Estimates, from a fitted model

Columns: ML-estimated linear thermal expansion coefficient [ppm/K]; ML-estimated melting temperature [K]; ML-estimated microhardness [GPa]; ML-estimated volume per atom [Å³ per atom]
Cd₀.₀₆Ca₀.₉₄Se (Fm3̄m, cubic): 15.1 2128 2.1 25.9
B6 O27 Sb1 Si3 Sm9: 8.1 1818 10 12.17
La3B2W0.4P3.6: 9.8 2025 6.6 20.1
Ta₀.₆Nb₀.₄: 6.9 2926 1.1 18.04
As2Mg3O8: 9.0 1654 5.8 12.19
Mo0.11V0.89 (Im-3m): 8.6 2068 3.6 13.99
Sc2 Se5 Ti1: 14.9 1578 2.7 22.3
B6 Pt1: 6.2 1846 24 8.21
Ba1 Ge1 In2 Se6: 11.2 1162 3.1 28.4
Ag1 O2 Pr1: 4.7 1944 4.0 18.54
Pt₀.₉Ir₀.₁: 8.8 1894 1.0 14.93
La3ZrAl3O11: 9.2 2172 11 11.82
Fe2 Na2 O6 Te1 (P6₃/mcm, hexagonal): 15.1 1190 3.9 13.14
Co₀.₃Ni₀.₇ (Im3̄m, cubic): 13.1 1668 1.3 10.95
B8 Co1 Dy2 O16 (P2₁/c, monoclinic): 7.7 1421 12 9.26
Os₀.₈₅Pt₀.₁₅: 5.2 2866 5.3 14.14
Al4 C4 Sn1 (P6₃mc, hexagonal): 7.5 1764 9 12.57
CrB3O6 (C2): 8.8 1573 18 8.83
Ca8 O20 Te2 Ti3: 11.5 2095 7.3 12.21
C1 I2 La2 O3: 15.2 1468 2.9 23.1
Mg1 Se4 W1: 12.7 1131 2.0 23.3
VH₇C₂O₂: 22.3 485 2.3 8.83
Br9 Cl8 Hg3 K3 Si2: 32.0 507 0.68 30.8
Mg2VN3: 7.2 1738 9 11.89
EuSi: 14.4 1597 3.9 25.3
Eu1 O4 Si1 Sr1: 10.5 1881 6.9 14.31
Li4SiO4: 16.5 1456 5.2 9.21
Ge₀.₆₉Sn₀.₃₁: 6.5 785 4.7 26.0
Co₀.₈₇Zn₀.₁₃O (Fm3̄m, cubic): 12.8 1781 6.3 9.80
Cd2 Cs4 Hg6 I22 Mg1: 29.2 588 0.63 43.4
In3 Li5 Rb2 S8: 19.7 1127 1.8 23.0
Mo1 N2 Zn1: 6.6 1828 12 10.05